Surrogate-model predictions

Q: What does ML-estimated hybrid DFT (HSE06) give for the P-O pair (P_Hf–O_i) in m-HfO2 (remark: shallow levels aren't counted)?
A: The (1−/3−) defect level above the top of the valence band is 4.48 eV.

Q: What does ML-hybrid DFT (HSE06) give for the Ga-Te pair (Ga_Si–Te_Si) in 4H-SiC (remark: shallow levels aren't counted)?
A: The (1+/0) defect level above the top of the valence band is 2.68 eV.

Task: estimate the ML-estimated hybrid DFT (HSE06) result for the C-H pair (C_i–H_i) in beta-Ga2O3 (C2/m) (remark: shallow levels aren't counted).
Answer: (2+/1+) defect level above the top of the valence band 2.47 eV

Task: estimate the ML-estimated hybrid DFT (HSE06) result for the Ga-Sb pair (Ga_Al–Sb_Al) in alpha-Al2O3 (R-3c) (remark: shallow levels aren't counted).
Answer: (2+/0) defect level above the top of the valence band 4.57 eV